Estimates for ideal, clean interfaces

## P63/mmc Hf(10-11) on Pm-3m ThTe(110)
ML-estimated r²SCAN+rVV10 results
interface separation energy: 2.39 J/m^2

## P4/nmm BiOBr(001) on Fd-3m MgAl2O4(100)
ML-estimated r²SCAN+rVV10 results
interface separation energy: 0.74 J/m^2

## Pm-3m LaSn3(110) on P63/mcm Hf5Ge3(10-10)
ML-estimated r²SCAN+rVV10 results
interface separation energy: 2.54 J/m^2

## Pnma GaO2H (100) covered by Fm-3m BaO (100)
ML-estimated r²SCAN+rVV10 results
interface separation energy: 0.83 J/m^2

## P63/mcm Ta5N6 (10-10) covered by I4/mmm In (001)
ML-estimated r²SCAN+rVV10 results
interface separation energy: 2.24 J/m^2

## R3m InSe (0001) covered by Pm-3m LuPd (100)
ML-estimated r²SCAN+rVV10 results
remark: this method failed a lab check: work of separation
interface separation energy: 2.2 J/m^2

## R-3m Sb(0001) on P63/mmc NiSb(10-11)
ML-estimated r²SCAN+rVV10 results
interface separation energy: 1.2 J/m^2

## CuZn(110) on OsB2(110) (ruthenium diboride structure)
ML-estimated r²SCAN+rVV10 results
remark: this method has passed no lab check, and failed one on pairs that react
work of interfacial separation per unit area: 3.02 J/m^2

## P-43m Cu3NbSe4 (100) covered by Pnma SrNbO3 (010)
ML-estimated r²SCAN+rVV10 results
remark: this method failed a lab check: work of separation
interface separation energy: 1.54 J/m^2

## Fm-3m Co (100) covered by Ibam Ti6Ge5 (010)
ML-estimated r²SCAN+rVV10 results
interface separation energy: 3.88 J/m^2

## Pnna BiNbO4 (010) covered by P63/mmc Co (0001)
ML-estimated r²SCAN+rVV10 results
remark: this method failed a lab check: work of separation
interface separation energy: 0.57 J/m^2

## Pm-3m NdHg(110) on I4/mcm Mo2B(101)
ML-estimated r²SCAN+rVV10 results
interface separation energy: 3.03 J/m^2

## Pnma ZrPtGe(001) on Pm-3m CoAl(110)
ML-estimated r²SCAN+rVV10 results
interface separation energy: 3.47 J/m^2

## I-42m Cu2HgSiTe4 (103) covered by Pmmn RuB2 (100)
ML-estimated r²SCAN+rVV10 results
remark: this method failed a lab check: work of separation
interface separation energy: 1.47 J/m^2

## Pm-3m HfIr3 (111) covered by Pm-3m SrHg (111)
ML-estimated r²SCAN+rVV10 results
interface separation energy: 2.67 J/m^2

## P-4m2 InGaP2 (001) [zincblende (100)] covered by I4/mmm Ba3In2O6 (001)
ML-estimated r²SCAN+rVV10 results
interface separation energy: 1.03 J/m^2